| Crystal | Space group | Theory | Result |
|---|---|---|---|
| In0.3125Ga0.6875As/Al0.5Ga0.5As0.625Sb0.375 on In0.15Ga0.85As(001) | - | ML-HSE06 with spin–orbit coupling | predicted second layer's gap 1.40 eV |
| Pd2Bi8Zn | C2/m | ML-r2SCAN | interband ε2 (1.5 eV) 37.1 |
| In0.75Al0.25As/InAs0.25P0.75 on InAs(001) | - | ML-HSE06 with spin–orbit coupling | predicted first layer's gap 0.68 eV |
| Ti2Ir6Ge | #225 | ML-r2SCAN | hydrostatic bulk modulus 297 GPa |